# Estimates from a network trained on simulations for known or invented materials (not calculations)

When Fm-3m Pt(100) on Imma Zn2SnO4(100) [spinel (110)], fit 3 is calculated with ML-r2SCAN+rVV10 (remark: this method failed a lab check), the work of separation is 1.9 J m⁻².